Ba2Tl0.4K0.6CuO5.24 (space group P4/mmm)'s room-temperature ML-estimated refractive index is 2.30. K$_{2}$BaF$_{4}$ [I4/mmm, tetragonal] possesses an ML-estimated refractive index of 1.44.